Estimates, from a fitted model

For each compound: ML-estimated C33 [GPa]; ML-estimated highest optical phonon frequency [THz]
Sr12In14O33 = 184 20.0
Sr0.0063Mg0.0567Al0.874C0.063N = 318 33.1
Mg0.96Mn0.04O2H2 = 49.3 119
Cl15Cs3Dy2Ni3 = 41.9 9.99
BrNa4O15Tc3 = 52 27.5
KN2.7Ir0.3 = 50 57.3
FeO3P = 128 33.5
Al0.02In0.98N = 243 18.2
Fe2Na3O17P3V2 = 142 35.5
MgP2 = 86 14.4
lead manganite (PbMnO3) = 181 18.4
Fe0.1Ru0.9 = 533 7.91
aluminum monoxide (AlO) (space group P-6m2) = 218 22.1
CeGa5Ir = 183 7.64
ErOs2 = 339 7.81
GeMnS3 (space group R-3c) = 54 12.5
Mg0.056Ti0.056Al0.888C0.08N0.92 = 316 27.1
Dy0.4Ho0.6 = 76 3.92
F2 (space group P6_3/mmc) = 10.6 33.5
MoNb2 = 330 7.86
Si0.3Sb0.7 = 62 10.0
C6Na = 66 47.3
Ce2Pt2Cd0.9Mg0.1 = 127 5.48
CuV2 = 258 9.88
GaVS4 = 42.1 14.5
Ge3Hf4V = 267 8.84
Rh3Sb2 = 281 7.82
KLiO4Se = 56 28.2
barium bromide chloride (BaBrCl) = 50 5.21
CdGa2O10Se3 = 96 25.6
AlFe2Ru2Sn3 = 260 9.86
O6ScSeY = 214 24.6